Within ML-r²SCAN+rVV10, the (0001) lithium tetraselenophosphate surface in P-31m is found to have an ionization potential of 5.6 eV.
Within ML-HSE06 with spin–orbit coupling, the HgZnS (Hg content 31.25%)–AlGaAs (Al content 93.75%) heterointerface on a (110) MgSe substrate (remark: this method failed a lab check) is found to have an electron barrier from the first layer into the second of 1.0 eV.
Within ML-r²SCAN+rVV10 with HSE06 band edges, F-43m AlP(110) on I41/a CaMoO4(001), fit 2 is found to have a valence offset (film less substrate) of 3.3 eV.
amorphous Hf51Ge49 oxynitride with 17% N was studied in ML-r²SCAN+rVV10 (remark: a learned potential made the glass), where its formation energy equals -2.5 eV/atom.